ML estimates for materials that may not exist.

ML-r2SCAN predicts that a-In₀.₄Ga₀.₂₃Al₀.₂₂Sn₀.₁₅Ox (remark: a learned potential made the glass) has a static dielectric constant of 13.3.
an ML model of a learned potential gives a-Si–As–Se (33 at.% Si, 24 at.% As and 43 at.% Se) a density of 3.40 g/cm³.
ML-r2SCAN gives CaAg₂Si (Fm3̄m) a bulk modulus of 73 GPa.
ML-r2SCAN predicts that Ti₃CuPt₂ (P4/mmm) has an estimated band gap of 0.00 eV.
ML-r2SCAN predicts that the (111) surface of MoCr3N (Pm-3m) has a work function of 4.78 eV.
ML-r2SCAN predicts that Zr₂Al₉Zn₅Ir₈Pd₁₂ (R3) has a plasma frequency of 3.10 eV.
ML-r2SCAN+rVV10 predicts that the rocksaline MgMoN₂ (101̄0)/orthorhombic PtF₄ (010) interface (remark: this method failed a lab check) has a work of separation of 3.00 J/m².
ML-r2SCAN+rVV10 with HSE06 band edges predicts that a film of Pd (001) on spinel-structured MgGa₂O₄ (001) has an electron barrier of 1.99 eV.
ML-r2SCAN+U predicts that HfGeO4 (I-4) (at 300 K) has an isotopically pure lattice thermal conductivity of 4.6 W/(m K).
ML-r2SCAN with HSE06 band edges predicts that a N-on-O substitution in CuNb₃O₈ (P2₁/c) (in the growth regime where the defect forms most readily) (remark: further charges may be stable) has a formation energy with Fermi level in mid gap of 2.89 eV.
ML-r2SCAN gives NaMn2Br5 (C2) an electronic permittivity by r2SCAN of 3.43.
ML-r2SCAN gives the Pd₂Au₇ (0001) surface (P3̄1m) a work function of 5.15 eV.